V_Zr in tetragonal Zr₃GeO₈ [#121] was studied in ML-HSE06 (remark: further charges may be stable), where its Ec − ε(0/-1) equals 4.1 eV. Within ML-HSE06, Si vacancy in CuCdSi3As5 [Cmcm] (remark: further charges may be stable) is found to have an Ec − ε(0/-1) of 0.6 eV. Within ML-HSE06, V_Si in trigonal Ca₃Al₃PSi₂O₁₄ [#150] (remark: further charges may be stable) is found to have an Ec − ε(0/-1) of 4.2 eV. Within ML-HSE06, Cd_Ag in trigonal In₂Ag₄O₉ [#165] (remark: further charges may be stable) is found to have an Ec − ε(0/-1) of 0.9 eV. Within ML-HSE06, N_O in tetragonal Cd₂OS [#115] (remark: further charges may be stable) is found to have an Ec − ε(0/-1) of 0.1 eV. Within ML-r²SCAN with HSE06 band edges, Sb_Ge in monoclinic ordered Ge₀.₃₁₂₅Si₀.₆₈₇₅ [#8] (remark: further charges may be stable) is found to have an Ec − ε(0/-1) of 0.0 eV. Within ML-HSE06, Se on Cd's site in Cd3SeS2 [Fdd2] (remark: further charges may be stable) is found to have an Ec − ε(0/-1) of 0.1 eV. C_As in cubic ordered GaSb₀.₂₅As₀.₇₅ [#215] was studied in ML-HSE06 (remark: further charges may be stable), where its Ec − ε(0/-1) equals 0.8 eV. Within ML-r²SCAN+rVV10 with HSE06 band edges, Li on Ca's site in Ba2CaBi2 [Cmc21] (remark: further charges may be stable) is found to have an Ec − ε(0/-1) of 1.3 eV. Within ML-r²SCAN+rVV10 with HSE06 band edges, Li_Zn in tetragonal zinc gallium telluride [#82] (remark: further charges may be stable) is found to have an Ec − ε(0/-1) of 1.8 eV. Within ML-HSE06, S_F in orthorhombic BaGaF₅ [#19] (remark: further charges may be stable) is found to have an Ec − ε(0/-1) of 4.4 eV. Zr_Bi in tetragonal bismuth(V) fluoride [#87] was studied in ML-DD-RSH-CAM (remark: further charges may be stable), where its Ec − ε(0/-1) equals 2.1 eV.